Surrogate-model predictions

Task: estimate the estimated HSE06 result for the N_O-Co_i pair in cuprite Cu2O (remark: shallow levels aren't counted).
Answer: location of ε(+2/+1) above the valence band edge 0.04 eV

Task: estimate the ML-HSE06 result for Sn replacing a Hf atom paired with an O interstitial in o-HfO2 [Pca21].
Answer: binding energy of the neutral pair 0.11 eV